Values estimated by a neural network for possibly hypothetical materials (not calculations):

ML-r2SCAN+rVV10 run on orthorhombic Ir2Si(100) deposited on rhombohedral ZnSnF6(01-12) (remark: this method failed a lab check) finished: work of separation = 0.7 J/m²
ML-PBEsol+SOC run on VNi4Ir in C2/m finished: resistivity at 300 K = 25 μΩ cm
ML-r2SCAN+rVV10 run on rhombohedral lanthanum bismuth selenide (LaBiSe2) in No. 166 finished: estimated band gap = 0.0 eV
ML-r²SCAN run on monoclinic silver silicide (Ag8Si3) in No. 12 finished: resistivity at 300 K = 16 μΩ cm
ML-r2SCAN+rVV10 run on rhombohedral C3N6Nd2 in No. 167 finished: bulk modulus = 74 GPa
ML-r²SCAN run on tetragonal lanthanum palladium boride (LaPd3B) in No. 99 finished: estimated band gap = 0.0 eV
ML-r2SCAN+rVV10 with HSE06 band edges run on Al(001)–BaO(001) interface finished: electron barrier = 0.5 eV
ML-r2SCAN with HSE06 band edges run on Ni3Sb/CdSe(0001) contact (remark: this method failed a lab check) finished: electron barrier = -0.1 eV
ML-GGA-PBEsol run on hexagonal YZnAl intermetallic in No. 194, (0001) facet finished: work function = 2.6 eV
ML-r²SCAN run on a-SiO2/a-HfO2 interface with Sn–Gd oxide interlayer (cation ratio 75:25) (remark: a learned potential made the glass; this method failed a lab check; the HfO2 is largely crystalline) finished: threshold shift = -0.12 V
ML-r2SCAN+rVV10 run on Os(0001)–CaO(110) interface (remark: this method failed a lab check) finished: work of separation = 1.7 J/m²
ML-r²SCAN run on rhombohedral cobalt beryllium boride (Co2Be9B) in No. 160, (01-18) facet finished: surface energy = 2.6 J/m2
ML-r2SCAN+U run on HfMnO3 in R-3, at 300 K finished: isotopically pure lattice thermal conductivity = 6 W/(m K)
ML-HSE06 run on a-Si-Sc-Mg-Al-O-N (cation ratio Si:Sc:Mg:Al = 36:32:24:8, N/(N+O) = 0.23) (remark: a learned potential made the glass) finished: estimated gap with tail states = 4.3 eV
ML-r2SCAN+rVV10 with HSE06 band edges run on half-Heusler NbFeSb(100) grown on rock-salt KF(100) finished: valence offset (film less substrate) = 5.6 eV
ML-r2SCAN+rVV10 with HSE06 band edges run on cubic LiCl(100) grown on cubic KBr(100) finished: valence offset (film less substrate) = -0.9 eV
ML-r²SCAN run on tetragonal TiZn12 intermetallic in No. 139 finished: plasma frequency = 4.7 eV
ML-HSE06 run on a-Si–As–Se (10 at.% Si, 7 at.% As and 83 at.% Se) (remark: a learned potential made the glass) finished: estimated gap without tail states = 2.4 eV
ML-r²SCAN run on tetragonal indium gallium tungsten nitride (In2Ga3W4N11) in No. 84 finished: bulk modulus = 125 GPa
ML-r²SCAN run on CoZn13/InGaP2(001) contact finished: interface energy = 0.6 J/m²
ML-r²SCAN run on tetragonal Eu2Cu2In intermetallic in No. 127 finished: estimated band gap = 0.0 eV
ML-r2SCAN+rVV10 run on a-TiLaAlOx (Ti:La:Al = 47:46:7) (remark: a learned potential made the glass) finished: Young's modulus = 97 GPa
ML-r²SCAN run on orthorhombic Co6GeHf2Sn2Ti in No. 71 finished: plasma frequency = 2.7 eV
ML-r²SCAN run on tetragonal Ti4WAu3 intermetallic in No. 123, (101) facet finished: surface energy = 1.9 J/m2